Estimated by a model fitted to DFT

Task: estimate the ML-estimated DFT-HSE06 result for a zinc–zinc defect pair ($\mathrm{Zn_{Si}}$–$\mathrm{Zn_{Si}}$) in β-trisilicon tetranitride (remark: shallow levels aren't counted).
Answer: trap depth E$_{c}$ − E$_{t}$ (0/-) 5.02 eV

Q: What does ML-estimated DFT-HSE06 give for Na on In's site next to interstitial F in bixbyite In2O3 (space group Ia-3) (remark: shallow levels aren't counted)?
A: The trap level E$_{t}$ − E$_{v}$ (-/2-) is 1.35 eV.

Task: estimate the ML-predicted DFT-HSE06 result for a fluorine–yttrium defect pair ($\mathrm{F_{O}}$–$\mathrm{Y_{Mg}}$) in MgO (magnesia) (space group Fm$\bar{3}$m) (remark: shallow levels aren't counted).
Answer: trap level E$_{t}$ − E$_{v}$ (2+/+) 5.69 eV

Task: estimate the ML-estimated DFT-HSE06 result for a copper–silicon defect pair ($\mathrm{Cu_{i}}$–$\mathrm{Si_{i}}$) in zinc-blende SiGe (an ordered alloy) (remark: shallow levels aren't counted).
Answer: trap level E$_{t}$ − E$_{v}$ (3+/+) 0.02 eV

Task: estimate the ML-predicted DFT-HSE06 result for a barium–zinc defect pair ($\mathrm{Ba_{Ga}}$–$\mathrm{Zn_{Ga}}$) in alpha-gallium(III) nitride.
Answer: E$_{bind}$ (energy released on pairing) for ($\mathrm{Ba_{Ga}}$-$\mathrm{Zn_{Ga}}$)$^{×}$ from $\mathrm{Ba_{Ga}}^{•}$ + $\mathrm{Zn_{Ga}}$′ 0.86 eV

Task: estimate the surrogate DFT-HSE06 result for a strontium–cobalt defect pair ($\mathrm{Sr_{Zr}}$–$\mathrm{Co_{i}}$) in monoclinic zirconium oxide.
Answer: E$_{bind}$ (energy released on pairing) for ($\mathrm{Sr_{Zr}}$-$\mathrm{Co_{i}}$)′ from $\mathrm{Sr_{Zr}}$′′ + $\mathrm{Co_{i}}^{•}$ 0.72 eV

Q: What does ML-DFT-r2SCAN give for Bi migration by the vacancy mechanism in SiC (space group P63mc) (4H, on C's site, paired with a vacancy of C, charge -1)?
A: The migration barrier is 4.68 eV.

Task: estimate the ML-DFT-HSE06 result for Al migration by the interstitial mechanism in HfZrO4 (space group Pc) (ordered ferroelectric, charge +1).
Answer: migration barrier 1.91 eV